# Estimates from a network trained on simulations for possibly hypothetical materials (not simulated directly)

Task: estimate the ML-r²SCAN result for triclinic CuZn₄K₃P₄ [P1̄, no. 2].
Answer: mean lattice thermal conductivity with one isotope of each element at 300 K by the Boltzmann equation in r2SCAN 2.05 W/(m K)

Q: What does ML-r²SCAN+rVV10 give for monoclinic ZnBeTeSe [P2₁/c, no. 14] (temperature: 300 K)?
A: The isotopically pure lattice thermal conductivity is 10.9 W/(m K).

Q: What does ML-r²SCAN+U give for rhombohedral Cr₂NiSiO₆ [R3, no. 146] (temperature: 300 K)?
A: The isotopically pure lattice thermal conductivity is 26.2 W/(m K).

Q: What does ML-r²SCAN+rVV10 give for rhombohedral BiNdBa₃S₆ [R3̄c, no. 167] (temperature: 300 K)?
A: The isotopically pure lattice thermal conductivity is 1.43 W/(m K).

Task: estimate the ML-r²SCAN result for orthorhombic TaTiNdS₆ [Pna2₁, no. 33] (temperature: 300).
Answer: mean lattice thermal conductivity with one isotope of each element at 300 K by the Boltzmann equation in r2SCAN 1.92 W/(m K)

Q: What does ML-r²SCAN+rVV10 give for orthorhombic La₂OSe₂ [Pnma, no. 62] (temperature: 300 K)?
A: The isotopically pure lattice thermal conductivity is 2.54 W/(m K).

Q: What does ML-r²SCAN+rVV10 give for Sr2TiO4 [Pbam] (temperature: 300)?
A: The mean lattice thermal conductivity with one isotope of each element at 300 K by the Boltzmann equation in r2SCAN is 3.4 W/(m K).

Task: estimate the ML-r²SCAN result for triclinic C₉H₉NO₃S [P1̄, no. 2].
Answer: mean lattice thermal conductivity with one isotope of each element at 300 K by the Boltzmann equation in r2SCAN 1.51 W/(m K)